monoclinic Ba₂SrAl₂P₄ [C2/m], P monovacancy (V_P), in the growth environment that most promotes this defect by ML-r2SCAN+rVV10 with HSE06 band edges (remark: further charges may be stable) => defect formation energy E^f for a mid-gap Fermi level 0.21 eV
Hg₀.₃₇₅Mg₀.₆₂₅Te/In₀.₈₁₂₅Al₀.₁₈₇₅Sb heterojunction, strained to CdTe (110) by ML-HSE06+SOC (remark: this method failed a lab check) => conduction band offset (In₀.₈₁₂₅Al₀.₁₈₇₅Sb relative to Hg₀.₃₇₅Mg₀.₆₂₅Te) -0.33 eV
amorphous Si74Mg18Ta8 oxynitride with 40% N by ML-r²SCAN (remark: a learned potential made the glass) => estimated E_gap (incl. tail states) 2.80 eV
orthorhombic Pt₅Al₃ [Cmmm], (221) slab by ML-r²SCAN => work function Φ 5.07 eV
amorphous 46.6B₂O₃–25.9La₂O₃–27.6TiO₂ (mol%) by ML-r2SCAN+rVV10 (remark: a learned potential made the glass) => modulus of elasticity in tension 70 GPa
tetragonal K₂MnCdGa₄O₁₀ [P4̄2m] by ML-HSE => ε_∞ 3.16
c-BN(001)/YSn₃ interface by ML-r2SCAN with HSE06 band edges (remark: this method failed a lab check) => Schottky barrier Φ_n 3.46 eV
Ge2TaO2N3 [P-1], (010) surface by ML-r²SCAN => IP 6.37 eV
h-BN monolayer supported on NbSe₂ by ML-r2SCAN+rVV10 => work of separation without relaxation 0.27 J/m^2
orthorhombic Si₂TeO₆ [Pbcn] by ML-HSE => ε_∞ 3.35
CsClO4 [F-43m], (100) surface by ML-r²SCAN => IP 7.37 eV
WSSe monolayer (S side down) supported on TaN(110) by ML-r2SCAN+rVV10 => work of separation without relaxation 1.47 J/m^2
tetragonal Hf₃Se₂ [I4/mmm] by ML-r2SCAN+rVV10 => formation energy -1.09 eV per atom
tetragonal Cr₅Ge₂Se₃ [I4mm] by ML-r²SCAN => estimated bandgap energy 0.00 eV
amorphous Si43Al38Nb19 oxynitride with 45% N by ML-r2SCAN+rVV10 (remark: a learned potential made the glass) => modulus of elasticity in tension 158 GPa
tetragonal YbZn₆Cu₆Ni₁₃ [I4mm] by ML-r²SCAN => plasma energy ħω_p 3.69 eV
CdSe(0001)/TiNi₂Ga interface by ML-r²SCAN => interface energy per unit area 0.19 J/m^2
orthorhombic Sr₂BN₂H [Pnma], Sr vacancy (V_Sr) diffusion, ion charge: 2, path: the easiest by ML-HSE06 on a learned potential's paths => activation barrier for hopping 1.17 eV
HfZrSnC [P63mc] by ML-r²SCAN => estimated bandgap energy 0.00 eV
tetragonal Fe₂Ni₃Pd₃ [I4̄], nickel–palladium anti-site defect pair, charge: 0 by ML-r²SCAN => energy cost of swapping two nearby atoms -0.02 eV
a-In₀.₆Y₀.₄O₀.₉₁N₀.₃₉ gate dielectric on InGaSb₂ by ML-r2SCAN with hybrid band edges (remark: a learned potential made the glass; this method failed a lab check) => conduction band offset (barrier for electrons) 0.52 eV
Cd(0001) in contact with rhombohedral trifluoride-structured AlF₃(112̄0) by ML-r2SCAN+rVV10 with HSE06 band edges => Schottky barrier Φ_n 1.11 eV
Y2(SO4)3 [C2/c], (110) surface, from the bulk band edges by ML-HSE => IP 9.35 eV
amorphous 39.7Ga₂O₃–25.6In₂O₃–34.7SnO₂ (mol%) by ML-r²SCAN (remark: a learned potential made the glass) => static dielectric constant ε_0 13.8